Machine-learning estimates, not calculations

alpha-Al2O3 (R-3c), F at an interstitial site and a single Y atom replacing Al on neighbouring sites by surrogate HSE06 => binding energy (positive if they attract) (Y_Al(+1) + F_i(+1) → Y_Al–F_i(+2)) 0.35 eV
β-Ga2O3, Ge in place of one Ga atom next to substitutional P on the O sublattice by ML-estimated HSE06 (remark: shallow levels aren't counted) => transition level above valence band (+6/+4) 1.19 eV